La0.66Al0.34O1.11N0.26 glass; ML-r2SCAN with HSE06's shift (remark: a learned potential made the glass; this method failed a lab check); optical constant n at 633 nm: 2.095
TiO2–ZrO2–Al2O3–Ta2O5 glass (50.6 mol% TiO2, 31.8 mol% ZrO2, 9.4 mol% Al2O3, 8.2 mol% Ta2O5); ML-r2SCAN with HSE06's shift (remark: a learned potential made the glass; this method failed a lab check); optical constant n at 633 nm: 2.205
ZnO–MgO–In2O3–SiO2 glass (63.1 mol% ZnO, 16 mol% MgO, 7 mol% In2O3, 13.9 mol% SiO2); ML-r2SCAN with HSE06's shift (remark: a learned potential made the glass; this method failed a lab check); optical constant n at 633 nm: 1.902
SiO2–Bi2O3–Lu2O3 glass (62.1 mol% SiO2, 26.9 mol% Bi2O3, 11 mol% Lu2O3); ML-r2SCAN with HSE06's shift (remark: a learned potential made the glass; this method failed a lab check); optical constant n at 633 nm: 1.953
Ga2O3-Al2O3-WO3 glass (molar ratio 74.3:9.2:16.5); ML-r2SCAN with HSE06's shift (remark: a learned potential made the glass; this method failed a lab check); optical constant n at 633 nm: 1.877
amorphous Ta76Al16Y8 oxide; ML-r2SCAN with HSE06's shift (remark: a learned potential made the glass; this method failed a lab check); optical constant n at 633 nm: 2.026
Si0.65B0.35O0.8N0.68 glass; ML-r2SCAN with HSE06's shift (remark: a learned potential made the glass; this method failed a lab check); optical constant n at 633 nm: 1.696
amorphous Si54Sr26Zr20 oxide; ML-r2SCAN with HSE06's shift (remark: a learned potential made the glass; this method failed a lab check); optical constant n at 633 nm: 1.691
PbO–Al2O3–GeO2–SiO2 glass (47.1 mol% PbO, 14.9 mol% Al2O3, 21.8 mol% GeO2, 16.1 mol% SiO2); ML-r2SCAN with HSE06's shift (remark: a learned potential made the glass; this method failed a lab check); optical constant n at 633 nm: 1.942
TiO2–La2O3–HfO2 glass (51.5 mol% TiO2, 22.7 mol% La2O3, 25.8 mol% HfO2); ML-r2SCAN with HSE06's shift (remark: a learned potential made the glass; this method failed a lab check); optical constant n at 633 nm: 2.162
amorphous Si52Al29Zr19 oxynitride with 14% N; ML-r2SCAN with HSE06's shift (remark: a learned potential made the glass; this method failed a lab check); optical constant n at 633 nm: 1.749
amorphous Fe88Y12 oxide; ML-r2SCAN with HSE06's shift (remark: a learned potential made the glass; this method failed a lab check); optical constant n at 633 nm: 2.057
MgO-ZrO2 glass (molar ratio 88:12); ML-r2SCAN with HSE06's shift (remark: a learned potential made the glass; this method failed a lab check); optical constant n at 633 nm: 1.784
H55N23Ni13In9 glass (2.153 g/cm3); ML-r2SCAN with HSE06's shift (remark: a learned potential made the glass; this method failed a lab check); optical constant n at 633 nm: 2.334
SiO2–Al2O3 glass (85.7 mol% SiO2, 14.3 mol% Al2O3); ML-r2SCAN with HSE06's shift (remark: a learned potential made the glass; this method failed a lab check); optical constant n at 633 nm: 1.493
B2O3–HfO2–Ta2O5 glass (50.4 mol% B2O3, 45 mol% HfO2, 4.7 mol% Ta2O5); ML-r2SCAN with HSE06's shift (remark: a learned potential made the glass; this method failed a lab check); optical constant n at 633 nm: 1.736
SiO2–Al2O3–MgO glass (60.6 mol% SiO2, 21.2 mol% Al2O3, 18.2 mol% MgO); ML-r2SCAN with HSE06's shift (remark: a learned potential made the glass; this method failed a lab check); optical constant n at 633 nm: 1.559
Y2O3–Ta2O5–SiO2 glass (35.5 mol% Y2O3, 25.8 mol% Ta2O5, 38.7 mol% SiO2); ML-r2SCAN with HSE06's shift (remark: a learned potential made the glass; this method failed a lab check); optical constant n at 633 nm: 1.925
H41C30N15Pd14 glass (2.577 g/cm3); ML-r2SCAN with HSE06's shift (remark: a learned potential made the glass; this method failed a lab check); optical constant n at 633 nm: 2.495
Sc2O3-Ga2O3 glass (molar ratio 84:16); ML-r2SCAN with HSE06's shift (remark: a learned potential made the glass; this method failed a lab check); optical constant n at 633 nm: 2.067
B50H25Ge17Ca8 glass (1.614 g/cm3); ML-r2SCAN with HSE06's shift (remark: a learned potential made the glass; this method failed a lab check); optical constant n at 633 nm: 2.552
ZrO2–La2O3–TiO2 glass (60.1 mol% ZrO2, 15.6 mol% La2O3, 24.3 mol% TiO2); ML-r2SCAN with HSE06's shift (remark: a learned potential made the glass; this method failed a lab check); optical constant n at 633 nm: 2.172
HfO2–GeO2–Nb2O5–Al2O3 glass (73.6 mol% HfO2, 16.5 mol% GeO2, 6.6 mol% Nb2O5, 3.3 mol% Al2O3); ML-r2SCAN with HSE06's shift (remark: a learned potential made the glass; this method failed a lab check); optical constant n at 633 nm: 2.046
Al2O3–TeO2–TiO2 glass (60 mol% Al2O3, 32 mol% TeO2, 8 mol% TiO2); ML-r2SCAN with HSE06's shift (remark: a learned potential made the glass; this method failed a lab check); optical constant n at 633 nm: 1.840